Task: estimate the ML-r²SCAN+U, with HSE06's ε∞ result for W2Y2O7 (space group I4_1/a).
Answer: ε(0) 25.8

Q: What does ML-r²SCAN+U, with HSE06's ε∞ give for ZrNiO3 (space group R-3)?
A: The ε(0) is 15.6.

Q: What does ML-r²SCANh give for ScAuCu2S4 (space group I-4)?
A: The ε(0) is 12.4.

Q: What does ML-r2SCAN give for SnHfCuO5 (space group Cmc2_1)?
A: The ε(0) is 13.8.

Task: estimate the ML-r2SCAN result for Ag3CaLiBa3P4O16 (space group P-1).
Answer: ε(0) 10.9

Q: What does ML-r2SCAN give for CsSO2F (space group Pnma)?
A: The ε(0) is 5.38.

Task: estimate the ML-r²SCAN and HSE06 result for Y5Sm3O12 (space group P-42_1c).
Answer: ε(0) 14.8

Q: What does ML-PBEsol+U give for BaMoO4 (space group I41/a)?
A: The ε(0) is 9.9.

Q: What does ML-r2SCAN give for Cu2Sr3F12 (space group Amm2)?
A: The ε(0) is 8.3.

Task: estimate the ML-r²SCAN+U result for Cr2InRbO8 (space group C2/m).
Answer: ε(0) 7.1

Q: What does ML-r2SCAN give for KBr (space group Fm-3m)?
A: The ε(0) is 4.72.

Task: estimate the ML-r2SCAN result for HgZn3Be11S14 (space group P-1).
Answer: ε(0) 9.1

Task: estimate the ML-r²SCAN and r²SCAN+rVV10 result for Rb6Ge5TeS10 (space group P-1).
Answer: ε(0) 7.6

Q: What does ML-r2SCAN give for MgH4C4O6 (space group C222_1)?
A: The ε(0) is 4.54.

Task: estimate the ML-r²SCAN and HSE06 result for SrNaBaF5 (space group P1).
Answer: ε(0) 8.6

Q: What does ML-PBE0 give for ZnSeO3 (space group C2/m)?
A: The ε(0) is 8.6.